Surrogate-model predictions

Compound  Method  Remark  Work of separation [J/m²]
Bi(0001) (R3̄m) grown on TiRe(111) (Pm3̄m)  ML-r2SCAN+rVV10  -  2.41
Ga(111) (Cmce) grown on AlInN₂(010) (Pmc2₁) [wurtzite (10-10)]  ML-r2SCAN+rVV10  this method failed a lab check: work of separation  2.12
P63/mmc InGaO3(0001) on R-3m YOF(0001)  ML-r2SCAN+rVV10  -  0.85
Sb₂Te(0001) (P3̄m1) grown on BeSe(111)A (F4̄3m)  ML-r2SCAN+rVV10  this method failed a lab check: work of separation  0.29
Y₂C₃(110) (I4̄3d) grown on RbH(110) (Fm3̄m)  ML-r2SCAN+rVV10  this method failed a lab check: work of separation  1
P4/nmm HfSiS(001) on Pm-3m Na3OCl(110)  ML-r2SCAN+rVV10  this method failed a lab check: work of separation  0.33
TiGe₂(001) (Fddd) grown on Co(0001) (P6₃/mmc)  ML-r2SCAN+rVV10  -  3.83
PrCd(110) (Pm3̄m) grown on Rb₂Se₃(010) (Cmc2₁)  ML-r2SCAN+rVV10  this method failed a lab check: work of separation  1.39
SrBi₂O₄(100) (C2/m) grown on FeP₂(101) (Pnnm)  ML-r2SCAN+rVV10  -  0.45
CoSi₂(110) (Fm3̄m) grown on RbLuO₂(101̄4) (R3̄m)  ML-r2SCAN+rVV10  this method failed a lab check: work of separation  0.76
Pm-3m TmIn3(100) on Pnma TiSi(001)  ML-r2SCAN+rVV10  -  2.18
Be(0001) bonded to Y-terminated YB₂(112̄1) (aluminium diboride structure)  ML-r2SCAN+rVV10  this method has passed no lab check, and failed one on pairs that react  1.71
CuAu(101) bonded to Y₂O₃(110) (bixbyite structure)  ML-r2SCAN+rVV10  this method failed a lab check: a work of adhesion's change between two substrates  1.04
Cu(100) (Fm3̄m) grown on Li₃Sb(110) (Fm3̄m)  ML-r2SCAN+rVV10  this method failed a lab check: work of separation  1.67
TaB(111) (Cmcm) grown on LaYO₃(110) (Pnma)  ML-r2SCAN+rVV10  this method failed a lab check: work of separation  1.76
HfB₂(0001) (P6/mmm) grown on AlGaN₂(100) (Pmc2₁) [wurtzite (11-20)]  ML-r2SCAN+rVV10  this method failed a lab check: work of separation  3.68
ScPO₄(110) (I4₁/amd) grown on BeSiN₂(100) (Pna2₁)  ML-r2SCAN+rVV10  -  1.02
Sb₂S₃(100) (Pnma) grown on HfSe₃(101) (P2₁/m)  ML-r2SCAN+rVV10  -  0.41
Na₂O(110) (Fm3̄m) grown on CdF₂(110) (Fm3̄m)  ML-r2SCAN+rVV10  -  1.92
Ta₃AlC₂(0001) (P6₃/mmc) grown on TiIr₃(111) (Pm3̄m)  ML-r2SCAN+rVV10  -  5.92
CrB(010) (Cmcm) grown on PtAs₂(100) (Pa3̄)  ML-r2SCAN+rVV10  this method failed a lab check: work of separation  3.02
Co₂MnGa(110) (Fm3̄m) grown on KYS₂(101̄4) (R3̄m)  ML-r2SCAN+rVV10  this method failed a lab check: work of separation  1.11
Cr(110) bonded to CaSnO₃(001) (orthorhombic perovskite structure)  ML-r2SCAN+rVV10  this method failed a lab check: a work of adhesion's change between two substrates  3.22
Pm-3m ThTe(110) on Pm-3m CsPbF3(110)  ML-r2SCAN+rVV10  this method failed a lab check: work of separation  1.16